# Learned estimates of DFT results

According to ML-HSE06 + spin-orbit coupling, In0.4375Al0.5625As0.25Sb0.75/Zn0.375Mg0.625Se0.875Te0.125, pseudomorphic on In0.8125Al0.1875As(001) (remark: this method failed a lab check) has a conduction band offset of Zn0.375Mg0.625Se0.875Te0.125 with respect to In0.4375Al0.5625As0.25Sb0.75 of -0.2 eV.